{"formula": "triclinic Sr2CaLa9Mo3", "sg": "No. 1", "xc": "ML-DFT-r2SCAN", "heat of formation [eV/atom]": 0.10}
{"formula": "Ba4Hf8HgO21", "sg": "C2/m", "xc": "ML-DFT-r2SCAN", "heat of formation [eV/atom]": -3.46}